Estimates for ideal, clean interfaces

| formula | theory | remark | work of separation per unit area [J m⁻²] |
|---|---|---|---|
| Fd-3m LiGa(100) on Pm-3m TbZn(100) | ML-estimated r2SCAN+rVV10 | - | 2.1 |
| C2/m Ti8Se3(001)/Fm-3m Co2MnGa(110) junction | ML-estimated r2SCAN+rVV10 | - | 3.3 |
| P4_2/mnm IrO2(101)/I4_122 CdAs2(100) junction | ML-estimated r2SCAN+rVV10 | this method failed a lab check: work of separation | 1.4 |
| P6_3/mmc Co(10-10)/P6/mmm ScB2(10-11) junction | ML-estimated r2SCAN+rVV10 | - | 3.5 |